# Values estimated by a neural network for real and hypothetical materials

* Y5ZrP6 (C2/m): ML-r2SCAN average interband ε₂ between 800 and 2500 nm 2
* Mg9Bi2Ir2RhAu2 (F222): ML-r2SCAN average interband ε₂ between 800 and 2500 nm 35